Machine-learning estimates, not calculations

[ML-HSE06] monoclinic HfO2, Si-Ni pair (Si(O)–Ni(i)) (remark: shallow levels aren't counted): (6+/8+) CTL above the VBM = 1.3 eV
[ML-predicted HSE06] wurtzite AlN, Fe-S pair (Fe(Al)–S(N)) (remark: shallow levels aren't counted): (0/+) CTL above the VBM = 2.45 eV
[ML-predicted HSE06] B3 AlAs, Ag-H pair (Ag(Al)–H(i)) (remark: shallow levels aren't counted): (3-/-) CTL above the VBM = 2.06 eV
[ML-predicted HSE06] θ-Al2O3 (C2/m), Mg on Al's site next to Mg on Al's site (remark: shallow levels aren't counted): (0/+) CTL above the VBM = 0.22 eV
[ML-HSE06] low quartz (O2Si), Te-Zr pair (Te(O)–Zr(Si)) (remark: shallow levels aren't counted): acceptor ionization energy (-/0) = 6.97 eV
[surrogate HSE06] zinc-blende InP (F-43m, #216), As-N pair (As(In)–N(P)) (remark: shallow levels aren't counted): (0/+) CTL above the VBM = 0.57 eV
[ML-HSE06] wurtzite BeO (P63mc), Ca on Be's site next to Ga on Be's site (remark: shallow levels aren't counted): (3-/-) CTL above the VBM = 8.81 eV
[ML-predicted HSE06] HfO4Zr (Pc, #7), Al-N pair (Al(Hf)–N(i)), alloy in an ordered configuration (remark: shallow levels aren't counted): (+/2+) CTL above the VBM = 1.71 eV